Crystal & Symmetry & System & Functional & Remark & Result \\
\hline
rhombohedral Fe$_{6}$Sn$_{9}$AsIr$_{3}$ & R-3m & - & ML-r2SCAN & - & shear modulus 48.6 GPa \\
monoclinic NiV$_{2}$CaLi$_{4}$O$_{8}$ & P2$_{1}$/c & - & ML-r²SCAN+U & - & estimated band gap 1.28 eV \\
In$_{0.6875}$Ga$_{0.3125}$As$_{0.6875}$P$_{0.3125}$/In$_{0.0625}$Al$_{0.9375}$Sb heterojunction, pseudomorphic on In$_{0.875}$Al$_{0.125}$As(001) & - & - & ML-HSE06 + SOC & this method failed a lab check & hole barrier from the first layer into the second -0.34 eV \\
monoclinic Al$_{2}$Ba$_{3}$Ge$_{2}$ & C2/m & - & ML-r2SCAN & - & plasma frequency 2.22 eV \\
amorphous Co$_{14}$Fe$_{40}$P$_{22}$Y$_{24}$ alloy & - & - & ML-r2SCAN & a learned potential made the glass; the modulus is about 15% above a fully relaxed glass's & Young's modulus 101 GPa \\
monoclinic Hf$_{2}$BiLaS$_{7}$ & Cc & temperature: 300 & ML-r2SCAN & - & mean lattice thermal conductivity with one isotope of each element at 300 K by the Boltzmann equation in r2SCAN 1.20 W/(m K) \\
rhombohedral CoZnCs$_{2}$Cl$_{6}$ & R3m & - & ML-r²SCAN+rVV10 & - & shear modulus 14.2 GPa \\
Y(0001) on Mo2C(111) (ζ-Fe2N structure) & - & - & ML-r²SCAN+rVV10 & this method failed a lab check & work of separation 3.46 J/m² \\